Estimated by a model fitted to DFT

Q: What does ML-predicted r2SCAN+rVV10 give for tetragonal Ga<sub>2</sub>Te<sub>5</sub> (101)/orthorhombic Sr<sub>2</sub>PdO<sub>3</sub> (001)?
A: The ideal work of separation is 0.43 J m-2.

Q: What does ML-predicted r2SCAN+rVV10 give for orthorhombic Pb<sub>3</sub>O<sub>4</sub> (100)/cubic CdSe (110)?
A: The ideal work of separation is 0.37 J m-2.